ML estimates for known or invented materials (not simulated directly)

Ge3 La2 P1 Pd4 (P4̄m2) | ML-DFT-r2SCAN (remark: probably metallic, and in good metals electrons carry most of the heat) | minimum lattice thermal conductivity: 0.679 W/(m K)
Ca1 Ni1 Ru1 V2 (I4̄m2) | ML-DFT-r2SCAN (remark: probably metallic, and in good metals electrons carry most of the heat) | minimum lattice thermal conductivity: 0.93 W/(m K)
Al1 Au3 Cu4 (Immm) | ML-DFT-r2SCAN (remark: probably metallic, and in good metals electrons carry most of the heat) | minimum lattice thermal conductivity: 0.729 W/(m K)
Ca2Ac4CrCoBi2 (Cm) | ML-r2SCAN+rVV10 (remark: probably metallic, and in good metals electrons carry most of the heat) | minimum lattice thermal conductivity: 0.360 W/(m K)
SrPdAgBi2 (P4/nmm) | ML-DFT-r2SCAN (remark: probably metallic, and in good metals electrons carry most of the heat) | minimum lattice thermal conductivity: 0.363 W/(m K)
Cu1 Pd6 Rh1 (Fmmm) | ML-DFT-r2SCAN (remark: probably metallic, and in good metals electrons carry most of the heat) | minimum lattice thermal conductivity: 0.89 W/(m K)
Mo4 O19 Sr7 (C2/m) | ML-DFT-r2SCAN | minimum lattice thermal conductivity: 1.19 W/(m K)
Mg4Rh2In5 (P2/m) | ML-DFT-r2SCAN (remark: probably metallic, and in good metals electrons carry most of the heat) | minimum lattice thermal conductivity: 0.561 W/(m K)
Ca2 Ge1 P2 (P2₁/c) | ML-DFT-r2SCAN | minimum lattice thermal conductivity: 0.86 W/(m K)
DyPdGe (P-62m) | ML-DFT-r2SCAN (remark: probably metallic, and in good metals electrons carry most of the heat) | minimum lattice thermal conductivity: 0.708 W/(m K)
Cd1 Cl1 F1 (R3̄m) | ML-r2SCAN+rVV10 | minimum lattice thermal conductivity: 0.547 W/(m K)
Ag1 Sn1 Tm1 (P6̄2m) | ML-DFT-r2SCAN (remark: probably metallic, and in good metals electrons carry most of the heat) | minimum lattice thermal conductivity: 0.568 W/(m K)
Sr2Pd3AuGe4 (P-4m2) | ML-DFT-r2SCAN (remark: probably metallic, and in good metals electrons carry most of the heat) | minimum lattice thermal conductivity: 0.602 W/(m K)
Sr3Fe2Ge4 (C2/m) | ML-DFT-r2SCAN (remark: probably metallic, and in good metals electrons carry most of the heat) | minimum lattice thermal conductivity: 0.652 W/(m K)
La6Al4Co4Ir3Pt2 (P4/mmm) | ML-DFT-r2SCAN (remark: probably metallic, and in good metals electrons carry most of the heat) | minimum lattice thermal conductivity: 0.587 W/(m K)
Hg2CdO2(SO4) (P-1) | ML-DFT-r2SCAN | minimum lattice thermal conductivity: 0.591 W/(m K)
Sr3AgHClF3 (Imm2) | ML-DFT-r2SCAN | minimum lattice thermal conductivity: 0.629 W/(m K)
Br1 Cd1 Cl2 V2 (P4/mbm) | ML-DFT-r2SCAN | minimum lattice thermal conductivity: 0.441 W/(m K)
Ir2 Nb1 (Cmcm) | ML-DFT-r2SCAN (remark: probably metallic, and in good metals electrons carry most of the heat) | minimum lattice thermal conductivity: 1.01 W/(m K)
Rb2Cu2Ge8O19 (P21/m) | ML-DFT-r2SCAN | minimum lattice thermal conductivity: 0.96 W/(m K)
CaHf3Zr6Zn3Au (I4mm) | ML-DFT-r2SCAN (remark: probably metallic, and in good metals electrons carry most of the heat) | minimum lattice thermal conductivity: 0.625 W/(m K)
Mg3Pt12Cu (P4/mmm) | ML-DFT-r2SCAN (remark: probably metallic, and in good metals electrons carry most of the heat) | minimum lattice thermal conductivity: 0.790 W/(m K)
Ti4Mn3In4Rh (P-4m2) | ML-DFT-r2SCAN (remark: probably metallic, and in good metals electrons carry most of the heat) | minimum lattice thermal conductivity: 0.772 W/(m K)
Y3PS (P21/m) | ML-r2SCAN+rVV10 (remark: probably metallic, and in good metals electrons carry most of the heat) | minimum lattice thermal conductivity: 0.791 W/(m K)